In place of calculations or measurements, all entries below give a machine-learned model's estimate of what the named method would yield. Some random noise has been added.

The estimated r2SCAN prediction for the relaxed film-substrate work of separation of Pt(111) bonded to fluorite-type SrF2(110) with O at a coverage of 0.82 ML in between (remark: not checked against measurements) is about 0.5 J/m².
Entry for the RuAl(110)/β-YF3-type YF3(111) interface with 9.2 atoms of N per square nanometre (remark: this method failed a lab check: a work of adhesion's change between two substrates): estimated r2SCAN+rVV10 work of separation after relaxation = about 0.9 J/m².
For the TiN(001)-on-B-ended MgB2(0001) (aluminium diboride structure) interface carrying 9.2 atoms/nm² of F (remark: this method has passed no lab check, and failed one on pairs that react), the estimated r2SCAN+rVV10 relaxed adhesion energy (work per area to split the interface, minimized over which surface keeps the impurity) is 1.11 J/m2.
The work of separation (relaxed, with the impurity staying on whichever surface gives the lower energy) for the Na(110)/N-ended TaN(0001) (tungsten carbide structure) interface after the addition of 4.5e14 atoms/cm² of H (remark: this method has passed no lab check, and failed one on pairs that react), according to estimated r2SCAN+rVV10, is 1.7 J/m2.
Entry for rutile-type TiO2(101) coated with Ir(111), with H at a coverage of 0.87 ML at the boundary (remark: not checked against measurements): estimated r2SCAN relaxed work of separation = 0.16 J/m².
As for RuAl(110) on Hf-ended SrHfO3(101) (orthorhombic perovskite structure) with 9.0 atoms/nm² of O where the two meet (remark: not checked against measurements), the relaxed interfacial work of separation with estimated r2SCAN comes out at about 1.2 J/m².
[estimated r2SCAN+rVV10] The film-substrate work of separation (including relaxation, with the impurity remaining on the surface where it is more stable) for the Ta(110)/HfC(001) (rock salt structure) boundary decorated with N at an areal density of 7.5 nm^-2 (remark: this method has passed no lab check, and failed one on pairs that react) is 2.3 J/m².
The entry for the Ru(0001)/X1 oxyorthosilicate-type La2SiO5(-101) interface with 4.1 atoms/nm² of O (remark: not checked against measurements) records the estimated r2SCAN relaxed adhesion energy (work per area to split the interface, minimized over which surface keeps the impurity) as about 0.7 J/m².
